These calculated values have been blurred a little, so none is exact.

Approximate r2SCAN+rVV10 with HSE06 band edges electron injection barrier for Cu (111)/Sn-terminated orthorhombic perovskite-type SrSnO$_{3}$ (010): 1.3 eV.
System: the Pt$_{5}$Se$_{4}$ (001) [P2$_{1}$/c]/Te$_{3}$SeO$_{8}$ (001) [P-1] interface (remark: this method failed a lab check: a barrier's change between two metals on one substrate); functional: approximate r2SCAN+rVV10 with HSE06 band edges; hole injection barrier: about 2.2 eV.
The predicted ideal work of separation (W$_{sep}$) for Au (001)/Pd-terminated delafossite-type PdCoO$_{2}$ (0001), using approximate r2SCAN+rVV10, is about 3.02 J/m².
For the Ga-La pair ($\mathrm{Ga_{Hf}}$–$\mathrm{La_{Hf}}$) in ZrHfO$_{4}$ (Pc, modeled as an ordered alloy) (remark: the host may rearrange around Ga_Hf–La_Hf(0)), we find the approximate HSE06 pair binding energy for neutral defects (energy cost of separating the pair) to be 1.71 eV.
